Surrogate-model predictions

Ra (100) (Im-3m) on a Nb5Si3 (100) (I4/mcm) substrate by ML-r2SCAN+rVV10 => W_sep 1.61 J m⁻²
Ac (111) (Fm-3m) on a Pd3Te2 (110) (Cmcm) substrate by ML-r2SCAN+rVV10 => W_sep 2.73 J m⁻²
P-3m1 Co2AlSi2(0001) on P63/mmc MoS2(0001) by ML-r2SCAN+rVV10 (remark: this method failed a lab check: work of separation) => W_sep 0.37 J m⁻²
Nb4O5 (100) (P4_2/nmc) on a Ti5Si4 (101) (P4_12_12) substrate by ML-r2SCAN+rVV10 => W_sep 3.55 J m⁻²
V3B4 (001) (Immm) on a NdSe (100) (Fm-3m) substrate by ML-r2SCAN+rVV10 => W_sep 2.6 J m⁻²
W(110) on Si-ended V3Si(111) (A15 structure) by ML-r2SCAN+rVV10 (remark: this method has passed no lab check, and failed one on pairs that react) => W_sep 4.68 J m⁻²
Im-3m W(110) on Pnma Ir2Si(001) by ML-r2SCAN+rVV10 => W_sep 4.91 J m⁻²
CoB (210) (Pnma) on a KBr (110) (Fm-3m) substrate by ML-r2SCAN+rVV10 (remark: this method failed a lab check: work of separation) => W_sep 0.54 J m⁻²
TaB2 (10-11) (P6/mmm) on a K2S (110) (Fm-3m) substrate by ML-r2SCAN+rVV10 (remark: this method failed a lab check: work of separation) => W_sep 0.76 J m⁻²
LaSe (100) (Fm-3m) on a Co (10-11) (P6_3/mmc) substrate by ML-r2SCAN+rVV10 => W_sep 2.15 J m⁻²
Mo (110) (Im-3m) on a SrY2O4 (101) (Pnma) substrate by ML-r2SCAN+rVV10 (remark: this method failed a lab check: work of separation) => W_sep 1.5 J m⁻²
YCu5 (10-10) (P6/mmm) on a BaNb7O9 (001) (P4/mmm) substrate by ML-r2SCAN+rVV10 => W_sep 1.97 J m⁻²
ZrO2 (100) (polar orthorhombic hafnia structure)/La (001) interface by ML-r2SCAN+rVV10 (remark: this method failed a lab check: a work of adhesion's change between two substrates) => W_sep 1.8 J m⁻²
Pm-3m Ti3AlC(100) on Fm-3m TaN(100) by ML-r2SCAN+rVV10 => W_sep 3.22 J m⁻²
TaN-ended TaN (11−21) (ε-TaN structure)/Nb (110) interface by ML-r2SCAN+rVV10 (remark: this method has passed no lab check, and failed one on pairs that react) => W_sep 3.94 J m⁻²
Ti3InN (111) (Pm-3m) on a Hf2Ge (112) (I4/mcm) substrate by ML-r2SCAN+rVV10 => W_sep 3.52 J m⁻²
Fm-3m Rh(111) on R32 Ni3Se2(01-12) by ML-r2SCAN+rVV10 => W_sep 2.17 J m⁻²
P-421c Pd4S(001) on Fm-3m Pb(111) by ML-r2SCAN+rVV10 => W_sep 2.73 J m⁻²
Mo5Si3 (110) (I4/mcm) on a Ca4Bi2O (001) (I4/mmm) substrate by ML-r2SCAN+rVV10 (remark: this method failed a lab check: work of separation) => W_sep 1.34 J m⁻²
Ag(001) on TaSi2(10−11) (C40 structure) by ML-r2SCAN+rVV10 (remark: this method has passed no lab check, and failed one on pairs that react) => W_sep 2.26 J m⁻²
BaTiO3 (100) (P4mm) on a PrOI (001) (P4/nmm) substrate by ML-r2SCAN+rVV10 => W_sep 0.4 J m⁻²
YB2 (10-11) (P6/mmm) on a PbS (110) (Fm-3m) substrate by ML-r2SCAN+rVV10 (remark: this method failed a lab check: work of separation) => W_sep 1.66 J m⁻²
Pnma LaInO3(100) on I-42d CuGaS2(101) by ML-r2SCAN+rVV10 => W_sep 1.17 J m⁻²
Co2MnSi (211) (Fm-3m) on a Co2FeSi (100) (Fm-3m) substrate by ML-r2SCAN+rVV10 => W_sep 4.41 J m⁻²
Fm-3m La(111) on Cmcm Al2TiO5(011) by ML-r2SCAN+rVV10 (remark: this method failed a lab check: work of separation) => W_sep 1.36 J m⁻²
TiAlN2 (001) (P4/mmm) [rock salt (100)] on a LuIr2 (100) (Fd-3m) substrate by ML-r2SCAN+rVV10 => W_sep 2.96 J m⁻²
CrB (111) (Cmcm) on a Mo2GaC (0001) (P6_3/mmc) substrate by ML-r2SCAN+rVV10 => W_sep 5.73 J m⁻²
Bi2Te3 (0001) (R-3m) on a GaSe (0001) (P6_3/mmc) substrate by ML-r2SCAN+rVV10 => W_sep 0.21 J m⁻²
P4/mbm Ta3B2(100) on Pm-3m CsAu(110) by ML-r2SCAN+rVV10 (remark: this method failed a lab check: work of separation) => W_sep 1.46 J m⁻²
Cu6Sn5 (001) (C2/c) on an IrGe (011) (Pnma) substrate by ML-r2SCAN+rVV10 => W_sep 2.35 J m⁻²
Lu (0001) (P6_3/mmc) on a CsAu (110) (Pm-3m) substrate by ML-r2SCAN+rVV10 (remark: this method failed a lab check: work of separation) => W_sep 1.53 J m⁻²
Cu (110) (Fm-3m) on a MoO2 (100) (P4_2/mnm) substrate by ML-r2SCAN+rVV10 => W_sep 1.27 J m⁻²